Output of a DFT surrogate for real and hypothetical materials.

ML-r2SCAN meta-GGA gives PdSr$_4$O$_6$ (R-3c) a position of the strongest infrared absorption band of 425 cm^-1. ML-r2SCAN meta-GGA predicts that La$_2$GeWO$_8$ (I-4) has a position of the strongest infrared absorption band of 715 cm^-1.